Estimated by a model fitted to DFT

I4/mmm Ba2SnO4(001) on P63/mmc CuAlO2(10-10)
functional: estimated r2SCAN+rVV10
work of separation (WoS): 0.49 J m⁻²

HoHg(111) (Pm-3m) with a Hf3Te2(001) (I4/mmm) overlayer
functional: estimated r2SCAN+rVV10
work of separation (WoS): 1.25 J m⁻²

AgCuS(010) (Cmcm) with a SrTiO3(110) (Pm-3m) overlayer
functional: estimated r2SCAN+rVV10
work of separation (WoS): 0.59 J m⁻²

SrGa2Te4(010) (Cccm) with a SiTe2(0001) (P-3m1) overlayer
functional: estimated r2SCAN+rVV10
remark: this method failed a lab check: work of separation
work of separation (WoS): 0.35 J m⁻²